| crystal | theory | remark | electron barrier height [eV] |
|---|---|---|---|
| interface between Ba0.5Ca0.5O0.73N0.18 and GaN | ML-r²SCAN with hybrid band edges | a learned potential made the glass; this method failed a lab check | 0.24 |
| interface between SixZr1−xO2 (x = 0.6) and 4H-SiC | ML-r²SCAN with hybrid band edges | a learned potential made the glass; this method failed a lab check | 1.72 |